Compound; Space group; Functional; Constant-volume specific heat capacity at 298 K [J/g·K]
cubic LiSr4Sb3O12; Im-3m, cubic; ML-DFT (r2SCAN); 0.44
trigonal Ni8MnO9; P-31m, trigonal; ML-r2SCAN+U; 0.54
trigonal LaRhAgO6; P312, trigonal; ML-DFT (r2SCAN); 0.40
orthorhombic Cs2AgNbSe4; Fddd, orthorhombic; ML-r2SCAN+rVV10; 0.25
orthorhombic CdAlAsSe; Pmm2, orthorhombic; ML-r2SCAN+rVV10; 0.31
cubic Li4Be3(PO4)3I; P-43n, cubic; ML-DFT (r2SCAN); 0.74
cubic Ca3GaN; Pm-3m, cubic; ML-DFT (r2SCAN); 0.56
CdCuBi; F-43m; ML-DFT (r2SCAN); 0.19
cubic double perovskite Sr2MgMoO6; -; ML-DFT (r2SCAN); 0.50
Al3InSnSb3O8; P4mm; ML-DFT (r2SCAN); 0.39
monoclinic KLi2CeTl2Br9; Pc, monoclinic; ML-r2SCAN+rVV10; 0.27
trigonal PdInVF6; P312, trigonal; ML-r2SCAN+U; 0.51
orthorhombic LiCu2PS4; Pmn2_1, orthorhombic; ML-DFT (r2SCAN); 0.60
tetragonal AcMn2O5; I4mm, tetragonal; ML-r2SCAN+U; 0.37
GeSb; C2/m; ML-r2SCAN+rVV10; 0.24
triclinic C10H8CuN6O4S2; P-1, triclinic; ML-r2SCAN+rVV10; 0.85
rhombohedral ordered In0.5Al0.5O; R-3m, rhombohedral; ML-DFT (r2SCAN); 0.43
monoclinic BaScO(SbO4); C2/c, monoclinic; ML-DFT (r2SCAN); 0.41
triclinic NiLaF5; P-1, triclinic; ML-r2SCAN+U; 0.52
BaUHfS6; P-31c; ML-r2SCAN+rVV10; 0.28
monoclinic K3Sr2US6; C2/m, monoclinic; ML-r2SCAN+rVV10; 0.39
triclinic SnIn2F6; P-1, triclinic; ML-r2SCAN+U; 0.44
orthorhombic MgIrVS4; Imma, orthorhombic; ML-DFT (r2SCAN); 0.39
Ho4Ta2Zn2Rh2O17; P21/c; ML-DFT (r2SCAN); 0.32
hexagonal Hg3MnSe4; P-62m, hexagonal; ML-r2SCAN+rVV10; 0.20
trigonal Ti7Pt2C6; P-3m1, trigonal; ML-DFT (r2SCAN); 0.35
sodalite-type Sr4Al6O12Se; -; ML-DFT (r2SCAN); 0.53
hexagonal Y3MgAlS7; P6_3, hexagonal; ML-DFT (r2SCAN); 0.50
hexagonal Nb2AlB; P6_3/mmc, hexagonal; ML-DFT (r2SCAN); 0.37
trigonal Sr6ZrP2Se12S; P-3m1, trigonal; ML-r2SCAN+rVV10; 0.31
AgCd2InS4; Pmn21; ML-DFT (r2SCAN); 0.32
Ca6SnPtO8; P-1; ML-r2SCAN+rVV10; 0.49